Estimated by a model fitted to DFT

Compound; Functional; Remark; Work per unit area to separate the interface into two free surfaces [J/m2]
Ga4GeO8(20-1) on a BaI2(001) substrate; ML-estimated r²SCAN+rVV10; -; 0.42
TiSi2(001) [Fddd] on a SiC2N4(111) substrate; ML-estimated r²SCAN+rVV10; this method failed a lab check: work of separation; 1.45
Ti2AlC(0001) on a cubic GeTe(100) substrate; ML-estimated r²SCAN+rVV10; this method failed a lab check: work of separation; 3.31
NaBr(100) on a CuCrO2(1-102) substrate; ML-estimated r²SCAN+rVV10; -; 0.43
Im-3m W(110) on Cmcm YGe3(001); ML-estimated r²SCAN+rVV10; -; 3.46
YGe3(010) on a LaSn3(110) substrate; ML-estimated r²SCAN+rVV10; -; 1.66
Pm-3n V3Sn(111) on I4/mmm Pt2Si(101); ML-estimated r²SCAN+rVV10; -; 4.21
ZrTe(10-10) on a TaN(10-10) [P-62m] substrate; ML-estimated r²SCAN+rVV10; -; 1.65